Estimates for ideal, clean interfaces

When Fm-3m ZrB12(100) on I41/a SrWO4(001) is calculated with ML-predicted r2SCAN+rVV10 (remark: this method failed a lab check: work of separation), the separation work is 1.2 J/m².

We ran ML-predicted r2SCAN+rVV10 on Pnma IrGe (001)/P6/mmm HfB2 (10-11) and found that its separation work is 3.3 J/m².

We ran ML-predicted r2SCAN+rVV10 on Fm-3m TiC (100)/I4/mcm Mo5Ge3 (100) and found that its separation work is 1.9 J/m².

When the CuAu (101)–Sr-terminated SrZrO3 (101) interface is calculated with ML-predicted r2SCAN+rVV10 (remark: this method failed a lab check: a work of adhesion's change between two substrates), the ideal work of separation (W_sep) is 0.9 J/m².

We ran ML-predicted r2SCAN+rVV10 on P4/mmm TiAl(001) on P-3m1 AgScSe2(0001) (remark: this method failed a lab check: work of separation) and found that its separation work is 2.3 J/m².

When I-4 Zr3Te(110) on P63/mcm Hf5Ge3(10-10) is calculated with ML-predicted r2SCAN+rVV10, the separation work is 3.8 J/m².

When the Ti (0001)–tetragonal zirconia-type ZrO2 (001) interface is calculated with ML-predicted r2SCAN+rVV10 (remark: this method failed a lab check: a work of adhesion's change between two substrates), the ideal work of separation (W_sep) is 3.4 J/m².

When Pm-3m LuPd (100)/Pm-3m LaZn (100) is calculated with ML-predicted r2SCAN+rVV10, the separation work is 2.6 J/m².

When P6/mmm ScB2 (10-11)/Ccce AuSn4 (001) is calculated with ML-predicted r2SCAN+rVV10, the separation work is 1.6 J/m².

We ran ML-predicted r2SCAN+rVV10 on R-3 ZnSnF6(01-12) on C2/c V2Se9(110) and found that its separation work is 0.2 J/m².

We ran ML-predicted r2SCAN+rVV10 on I4_1/amd WB (112)/Cmcm LaRh (010) and found that its separation work is 2.7 J/m².

We ran ML-predicted r2SCAN+rVV10 on I4/mmm HfH2 (101)/C2/m Ca3V2O8 (11-2) (remark: this method failed a lab check: work of separation) and found that its separation work is 1.3 J/m².